Output of a DFT surrogate for materials that may not exist (not calculations).

With ML-r²SCAN shifted to the HSE06 gap, we obtain for Ba5Cu2O8 [I4/mmm, no. 139] a refractive index perpendicular to the c axis at 589 nm of 2.42. With ML-r²SCAN shifted to the HSE06 gap, we obtain for Ba3Tm2O5F2 [P31c, no. 159] a refractive index perpendicular to the c axis at 589 nm of 1.86. Calculations on NaBa3WO6 [R-3c, no. 167] with ML-r²SCAN shifted to the HSE06 gap yield a refractive index perpendicular to the c axis at 589 nm of 1.95. Calculations on Zn5HgTe6 [P63/m] with ML-r²SCAN+rVV10 shifted to the HSE06 gap yield a refractive index perpendicular to the c axis at 589 nm of 3.21.